Cd1 K2 Np3 O12 in P1̄, #2 by ML-r2SCAN meta-GGA => hole mass 20.5 m0
Bi2 S2 Se1 in P321, #150 by ML-r2SCAN+rVV10, averaged at 300 K => avg. m_h* 0.92 m0
RbAgThS3 in Cmcm by ML-r2SCAN+rVV10 => hole mass 1.65 m0
C₁₆H₁₄N₈In₂ in P1, #1 by ML-r2SCAN+rVV10 => hole mass 4.5 m0
C₄H₆NiS₆ in P2₁/c, #14 by ML-r2SCAN+rVV10 => hole mass 2.99 m0
Cs10 H19 Li1 Mg4 in R3m, #160 by ML-r2SCAN meta-GGA => hole mass 2.28 m0
Ag1 Ba1 La1 O3 in P2₁/m, #11 by ML-r2SCAN meta-GGA => hole mass 4.0 m0
C₁₆H₁₃FO₃Se in P1̄, #2 by ML-r2SCAN+rVV10 => hole mass 9.0 m0
Cs2 F6 In1 Tl1 in Fm3̄m, #225 by ML-r2SCAN meta-GGA => hole mass 1.09 m0
Ag3 Hf1 S4 Tl1 in P4̄3m, #215 by ML-r2SCAN+rVV10 => hole mass 0.98 m0
In1 Mg4 P1 Te4 in P2₁, #4, carriers: holes by ML-HSE06 with spin-orbit coupling where it matters, averaged at 300 K, over all directions => average hole effective mass (HSE06) 1.02 m0
Co1 O6 Pr2 Se1 in Cm, #8 by ML-r2SCAN+U => hole mass 3.4 m0
O11 Sr1 V6 in Cc, #9 by ML-r2SCAN+U => hole mass 6.0 m0
Na2CuNpO6 in C2/m by ML-r2SCAN meta-GGA => hole mass 2.88 m0
CaH2 in Pbcn by ML-r2SCAN meta-GGA => hole mass 1.46 m0
Cu3 N2 O6 S2 in C2/m, #12 by ML-r2SCAN+rVV10 => hole mass 4.0 m0
Fe1 O6 Sc1 W1 in Pc, #7 by ML-r2SCAN+U => hole mass 4.3 m0
Cl6 Cs2 Na1 Tl3 in P1̄, #2 by ML-r2SCAN+rVV10 => hole mass 2.78 m0
Ba3 Mg2 O6 Zn1 in C2/m, #12 by ML-r2SCAN meta-GGA => hole mass 1.99 m0
Hg1 Nd1 Rb1 S3 in Cmcm, #63 by ML-r2SCAN+rVV10 => hole mass 1.27 m0
BaSnGe2O6 in Cmcm by ML-r2SCAN meta-GGA => hole mass 4.1 m0
Be2 Cs1 F8 Sb1 in R3̄, #148 by ML-r2SCAN+rVV10 => hole mass 15.0 m0
C₁₂H₃₂Au₂I₈N₂O₆ in P1̄, #2 by ML-r2SCAN+rVV10 => hole mass 1.62 m0
H1 Mn3 O6 in Pnma, #62 by ML-HSE06 with spin-orbit coupling where it matters, averaged at 300 K => average hole effective mass (HSE06) 3.07 m0
RaCaMgSbP in P-1 by ML-r2SCAN+rVV10 => hole mass 0.72 m0
half-Heusler YPtSb by ML-r2SCAN meta-GGA => hole mass 0.218 m0
Ba2 F8 K1 La1 in I4/mmm, #139 by ML-r2SCAN meta-GGA => hole mass 8.7 m0
Cd1 Hg1 Mg2 Te4 in Pc, #7, carriers: holes by ML-HSE06 with spin-orbit coupling where it matters, averaged at 300 K, over all directions => average hole effective mass (HSE06) 0.75 m0
Mn1 O6 Ti1 W1 in P2₁/c, #14 by ML-r2SCAN+U+rVV10 => hole mass 8.1 m0
CaCuMn2Tc4O12 in Immm by ML-r2SCAN+U => hole mass 3.3 m0
Cl14 Mg1 Mo6 in R3̄, #148 by ML-r2SCAN+rVV10 => hole mass 14.1 m0
ordered Ba₀.₅Sr₁.₅Pb in Pmc2₁, #26 by ML-r2SCAN meta-GGA => hole mass 0.50 m0